Learned estimates of DFT results for real and hypothetical materials (not simulated directly).

ML-r2SCAN+rVV10 shifted to the HSE06 gap run on orthorhombic CrCl2F (space group Immm) finished: Abbe number = 23.0
ML-r2SCAN shifted to the HSE06 gap run on orthorhombic NaGdHf2O6 (space group Pmn21) finished: Abbe number = 47.9
ML-r2SCAN+U shifted to the HSE06 gap run on monoclinic Ba2MnF7 (space group Cc) finished: Abbe number = 63
ML-r2SCAN shifted to the HSE06 gap run on monoclinic Rb4Pt4I3ClO24 (space group P21/c) finished: Abbe number = 17.0